Rough figures, taken from calculations and perturbed at random

Crystal & Space group & System & Method & Remark & Result \\
\hline
diamond cubic Si & Fd-3m & Ge on Si's site next to N on Si's site & approximate HSE06 & - & binding energy evaluated at the conduction band's bottom -0.14 eV \\
monoclinic HfO2 & P21/c & Ca on Hf's site next to N on O's site & approximate HSE06 & the host may rearrange around Ca_Hf–N_O(+5); Ca_Hf–N_O(+5) may not be converged; the host may rearrange around Ca_Hf(0); N_O(+5) may not be converged & charge-conserving binding energy for Ca_Hf(0) + N_O(+5) → Ca_Hf–N_O(+5) 1.85 eV \\
beta-Ga2O3 & C2/m & N-on-O substitution as a nearest neighbour of one Zn atom in place of a host Ga atom & approximate HSE06 & - & energy lowering upon pairing, N_O(+4) + Zn_Ga(-1) → N_O–Zn_Ga(+3) 2.03 eV \\
3C-SiC & - & N_C-N_C complex & approximate HSE06 & - & association energy for N_C(+1) + N_C(+1) → N_C–N_C(+2) -0.74 eV \\
c-BN & - & single C atom replacing B and S on the N sublattice on neighbouring sites & approximate HSE06 & C_B–S_N(-2) can rearrange into a lower defect; C_B–S_N(-2) has rearranged away from the named sites; C_B–S_N can rearrange into a lower defect & binding energy (positive if they attract) (C_B(-1) + S_N(+1) + 2 e⁻ → C_B–S_N(-2)) 2.16 eV \\
monoclinic ZrO2 & P21/c & substitutional Hf on the Zr site in the first coordination shell of Ge occupying one Zr site & approximate HSE06 & - & binding energy (positive if they attract) (between neutral defects) -0.29 eV \\
wurtzite GaN & - & complex of a Ge_Ga substitution and lithium on the gallium site & approximate HSE06 & - & defect-pair binding energy for Ge_Ga(+1) + Li_Ga(-1) → Ge_Ga–Li_Ga(0) 0.77 eV \\
ZrSiO4 & I41/amd & complex of nitrogen at an oxygen site and phosphorus in place of one silicon atom & approximate HSE06 & the host may rearrange around N_O–P_Si(+3) & binding energy (attraction positive) for N_O(+2) + P_Si(+1) → N_O–P_Si(+3) -0.98 eV \\